Crystal	Symmetry	System	Theory	Remark	Result
cubic GaSb (110) with an orthorhombic TaB (010) overlayer	-	-	ML-r2SCAN+rVV10 with HSE06 band edges	this method failed a lab check	φBn 0.52 eV
Cu2EuBSe3Br	Pmn21	(010) surface plane	ML-DFT-r2SCAN	-	valence band maximum below the vacuum level 3.88 eV
W	Pm-3n	dilute Ge solute	ML-DFT-r2SCAN	-	ΔH_sol (elemental solute reference) 0.83 eV
PdBe	P4/nmm	-	ML-DFT-r2SCAN	-	estimated energy band gap 0.00 eV
crystalline Cr gate electrode on amorphous HfSiO4, interfacial oxygen 4.5 nm⁻²	-	-	ML-DFT-r2SCAN	a learned potential made the glass; this method failed a lab check	effective work function 4.57 eV
BeHgAu2F10	P21/c	vacancy on the F sublattice, optimal growth conditions for forming the defect	ML-r2SCAN with HSE06 band edges	further charges may be stable	ΔHf (EF = E_VBM + Eg/2) 0.97 eV
VY2O4	P43	-	ML-r2SCAN+U	-	shear modulus of elasticity 64 GPa
NbNiSe2	P21/c	-	ML-r2SCAN+rVV10	-	plasma energy ħω_p 1.33 eV
cobalt dioxide	P-3m1	-	ML-DFT-r2SCAN	-	mean κ_lat at 300 K with no phonon–isotope scattering (r2SCAN phonon BTE) 153 W/m·K
SiPdPtC	P63/mmc	(10-13) surface plane	ML-RPBE	-	workfunction 4.73 eV
IrSbSe	P213	(110) surface, from the bulk band edges	ML-DFT-HSE06	-	valence band maximum below the vacuum level 5.57 eV
CeZr3O8	I-42m	vacancy-mediated O self-diffusion, ion charge: -2, path: the easiest	ML-r2SCAN on a learned potential's paths	-	migration barrier 0.34 eV
Ba4Mg2SnSbAsSe	Cmc21	-	ML-r2SCAN+rVV10	without LO-TO splitting	highest phonon wavenumber at q = 0 (without LO–TO splitting) 257 cm^-1
AgCuAsO4	Pnma	-	ML-DFT-r2SCAN	-	estimated energy band gap 0.81 eV
Cr3GaCN	P-3m1	(10-13) surface plane	ML-DFT-r2SCAN	-	surface formation energy 1.76 J/m²
amorphous Ge–Sb–Te–S (20 at.% Ge, 18 at.% Sb, 56 at.% Te and 6 at.% S)	-	-	ML-DFT-r2SCAN	a learned potential made the glass	static relative permittivity εr 34.5